A fitted model's guesses for known or invented materials.

(C2H10Pd2)Br2 (space group C2/m)
functional: ML-r²SCAN+rVV10
K: 14 GPa

BaSi3O(PO4)3 (space group P21/m)
functional: ML-r²SCAN+U
K: 47 GPa

K2AgNbS4 (space group Fddd)
functional: ML-r²SCAN+rVV10
K: 20 GPa

Bi6OS (space group R-3)
functional: ML-DFT-r2SCAN
K: 30 GPa